Rough figures, taken from calculations and perturbed at random

When a Hᵢ-Hᵢ pair in IGZO (InGaZnO₄) (space group P2/m, No. 10) (an ordered alloy) is calculated with approximate hybrid DFT (HSE06), the complex binding energy for Fermi level in the middle of the gap (isolated defects minus complex) is -0.26 eV.
When interstitial H next to interstitial H in alpha-Al2O3 (space group R-3c) is calculated with approximate hybrid DFT (HSE06), the complex binding energy for neutral pair from neutral constituents (isolated defects minus complex) is 4.09 eV.
We ran approximate hybrid DFT (HSE06) on a Cᵢ-Oᵢ pair in diamond cubic silicon and found that its complex binding energy for neutral pair from neutral constituents (isolated defects minus complex) is 1.74 eV.
We ran approximate hybrid DFT (HSE06) on B on Ge's site next to P on Ge's site in zinc-blende SiGe (space group F-43m) (an ordered alloy) and found that its complex binding energy for Fermi level at the conduction band minimum (isolated defects minus complex) is 0.41 eV.
When a Mg(Zr)-Si(Zr) pair in monoclinic zirconium dioxide is calculated with approximate hybrid DFT (HSE06) (remark: the host may rearrange around Mg_Zr–Si_Zr(0)), the complex binding energy for (Mg(Zr)–Si(Zr))⁰ from Mg(Zr)⁰ + Si(Zr)⁰ (isolated defects minus complex) is 0.71 eV.
We ran approximate hybrid DFT (HSE06) on a V(Mg)-Hᵢ pair in rock-salt magnesia and found that its complex binding energy for neutral pair from neutral constituents (isolated defects minus complex) is 7.17 eV.
When Hf on Y's site next to a vacancy of Y in cubic Y2O3 (space group Ia-3) is calculated with approximate hybrid DFT (HSE06), the complex binding energy for Fermi level at the conduction band minimum (isolated defects minus complex) is 0.43 eV.
We ran approximate hybrid DFT (HSE06) on a Ba(Hf)-Sn(Hf) pair in monoclinic hafnia (remark: the host may rearrange around Ba_Hf–Sn_Hf(0); the host may rearrange around Ba_Hf(0)) and found that its complex binding energy for neutral pair from neutral constituents (isolated defects minus complex) is 0.34 eV.
We ran approximate hybrid DFT (HSE06) on C on O's site next to W on In's site in bixbyite In2O3 (space group Ia-3) (remark: a level of C_O–W_In may be missing) and found that its complex binding energy for (C(O)–W(In))³⁺ from C(O)²⁺ + W(In)³⁺ + 2 e⁻ (isolated defects minus complex) is 1.37 eV.
When a Be(B)-C(B) pair in boron nitride (BN) (space group F4̄3m, No. 216) is calculated with approximate hybrid DFT (HSE06), the complex binding energy for neutral pair from neutral constituents (isolated defects minus complex) is 6.74 eV.
When a Fe(Ga)-Gaᵢ pair in wurtzite gallium(III) nitride is calculated with approximate hybrid DFT (HSE06) (remark: Fe_Ga–Ga_i(+1) has rearranged away from the named sites), the complex binding energy for neutral pair from neutral constituents (isolated defects minus complex) is 3.23 eV.
We ran approximate hybrid DFT (HSE06) on a F(O)-Li(Ga) pair in beta-gallium(III) oxide (space group C2/m, No. 12) and found that its complex binding energy for neutral pair from neutral constituents (isolated defects minus complex) is 4.69 eV.
We ran approximate hybrid DFT (HSE06) on a Sn(In)-Te(As) pair in CuAu-I ordered In₀.₅Ga₀.₅As (an ordered alloy) and found that its complex binding energy for (Sn(In)–Te(As))²⁺ from Sn(In)⁺ + Te(As)⁺ (isolated defects minus complex) is -0.87 eV.
We ran approximate hybrid DFT (HSE06) on a B(C)-S(C) pair in carbon (C) (space group Fd3̄m, No. 227) and found that its complex binding energy for Fermi level at the valence band maximum (isolated defects minus complex) is 3.04 eV.